These calculated values have been blurred a little, so none is exact

Task: estimate the approximate HSE06 result for substitutional Fe on the Ga site with substitutional Si on the Ga site as its nearest neighbour in monoclinic Ga2O3.
Answer: charge transition level (+1/0) below the conduction band minimum 0.75 eV

Task: estimate the approximate HSE06 result for Ca on the La sublattice next to Hf substituting for Al in rhombohedral LaAlO3 (R-3c).
Answer: +1/0 level below the conduction band minimum 5.35 eV

Task: estimate the approximate HSE06 result for the 1NN complex of the Al-on-Zn substitution with the S vacancy in zinc-blende ZnS (F-43m).
Answer: energy of the +1/-1 transition below the conduction band bottom 0.97 eV

Q: What does approximate HSE06 give for a nearest-neighbor pair of a F_i interstitial and boron at a carbon site in 4H-SiC (P63mc) (remark: B_C–F_i(+4) may not be converged)?
A: The E_C − ε(+4/+2) is 3.2 eV.

Task: estimate the approximate HSE06 result for the B vacancy beside Si replacing a B atom in BN (F-43m).
Answer: 0/-1 thermodynamic level below the CBM 4 eV

Task: estimate the approximate HSE06 result for F on O's site next to a vacancy of N in orthorhombic Si2N2O (remark: F_O–v_N(0) can rearrange into a lower defect; F_O–v_N can rearrange into a lower defect).
Answer: charge transition level (+2/0) below the conduction band minimum 4.81 eV

Q: What does approximate HSE06 give for a complex of an O_P substitution and O replacing a P atom in 3C-GaP (remark: the host may rearrange around O_P–O_P(0))?
A: The ε(+2/0) measured down from the conduction band edge is 1.66 eV.

Task: estimate the approximate HSE06 result for the Be_Ga-P_N complex in wurtzite GaN (P63mc) (remark: Be_Ga–P_N(+5) can rearrange into a lower defect; Be_Ga–P_N(+5) has rearranged away from the named sites; Be_Ga–P_N(+5) may not be converged; Be_Ga–P_N can rearrange into a lower defect).
Answer: ε(+5/+1) measured down from the conduction band edge 2.71 eV

Task: estimate the approximate HSE06 result for a complex of a Sc_Hf substitution and Sr at a Hf site in m-HfO2 (remark: the host may rearrange around Sc_Hf–Sr_Hf(-1)).
Answer: -1/-3 thermodynamic level below the CBM 3.9 eV

Q: What does approximate HSE06 give for As occupying one Si site paired with the P_Si substitutional defect at nearest-neighbour distance in α-quartz SiO2 (remark: the host may rearrange around As_Si–P_Si(0); the host may rearrange around As_Si–P_Si(-2))?
A: The E_C − ε(0/-2) is 1.1 eV.

Q: What does approximate HSE06 give for an In atom occupying a Ga site next to a vacancy on the As site in zinc-blende GaAs?
A: The transition level below conduction band (-1/-2) is 0.13 eV.